Estimates, from a fitted model

# ML-estimated band gap [eV]
SmSCl: 2.92
Ce0.3Bi1.7S3: 0.74
Cd5(GaSe4)2: 1.90
YVSe1.88S0.12O8: 2.67
orthorhombic Ba0.14Sr0.86Si2 (No. 62): 1.06
hexagonal Si0.05W0.95S2 (No. 194): 2.09
RbCl0.53F0.47: 8.54
Ba2.4Mg0.6Dy2P4S16 (Pbcn): 3.25
NdSCl: 2.90
BiFe0.55Li0.0005O3.4495: 1.32
NaLiO: 4.94
NdNiTeO: 1.01
SbPPt: 0.27
Zn0.81Cd0.19O: 2.76
V2Ba3S8: 1.64
Re4S9Br8: 1.42
LaSbO4: 3.95
Yb2Cd0.9Zn0.1S4: 2.45
MnZnGe2As4: 0.95
SrCuSO: 1.43
Lu0.52Pr0.48VO4: 3.43
CsYWS4: 1.34
Sb0.8As0.2SI: 1.87
rhombohedral Ba2PI (No. 166): 1.89